compound & symmetry & method & birefringence Δn at 589 nm \\
\hline
monoclinic Rb$_2$NaYCl$_6$ & P2$_1$/c & ML-r2SCAN+rVV10 shifted to the HSE06 gap & 0.0030 \\
PtCu$_3$Cl$_8$ & Pc & ML-r2SCAN+rVV10 shifted to the HSE06 gap & 0.81 \\
tetragonal CuGaS$_2$ & I$\bar{4}$2d & an ML model of an independent-particle absorption spectrum (r2SCAN+rVV10, shifted to HSE06's gap) & 0.034 \\
monoclinic C$_9$H$_{12}$AlNO$_4$ & P2$_1$ & ML-r2SCAN+rVV10 shifted to the HSE06 gap & 0.171 \\